Approximate values from a learned model (not calculations).

With ML-r2SCAN, we obtain for UTeS (space group P4/nmm, no. 129) a R at λ = 450 nm of 34.2 %.
With ML-r2SCAN, we obtain for ZrHg8 (space group I4/mmm) a R at λ = 450 nm of 63.5 %.